All values below are estimates from a machine-learned model of what the named method would give, not calculations or measurements. Some random noise has been added.

ML-predicted r2SCAN predicts the energy of segregation (dopant at the optimal interface site minus dopant in the semiconductor) for one Be atom in place of a host Si atom in the interfacial region of NbGe2/SiGe(110) (remark: an idealized interface) to be -0.7 eV.
The ML-predicted r2SCAN segregation energy (final minus initial energy as the dopant leaves the semiconductor interior for the best interface site) for an extra Mn atom between lattice sites at the ZrSi2/Si(110) interface (remark: an idealized interface) is -2.0 eV.
The ML-predicted r2SCAN functional places the segregation energy per dopant atom for the S-on-Si substitution at the junction of RhBi (relaxed from COD 9008914) and Si(001) (remark: an idealized interface) at -1.4 eV.
As for an extra W atom between lattice sites at the plane of contact between Er and Si(001) (remark: an idealized interface), the segregation energy (dopant energy at the best interface site minus that inside the semiconductor) with ML-predicted r2SCAN comes out at about -2.60 eV.
Result for C on the Si sublattice at the junction of Re and Si(110) (remark: an idealized interface), ML-predicted r2SCAN level, dopant segregation energy (positive if the dopant prefers the semiconductor interior to every interface site): -0.27 eV.
The predicted segregation energy per atom (most stable interface position minus a position inside the semiconductor) for the Ni_i defect sitting between the WSi2 (MoSi2 type) film and the SiGe(001) surface (remark: an idealized interface), using ML-predicted r2SCAN, is -1.7 eV.
